Properties predicted by machine learning for materials that may not exist (not simulated directly).

compound, method, remark, hole barrier from the first layer into the second [eV]
ZnCdTe (Zn content 18.75%)/CdTe (substrate: CdSe0.0625Te0.9375(001)), ML-HSE06 + spin-orbit coupling, this method failed a lab check, 0.02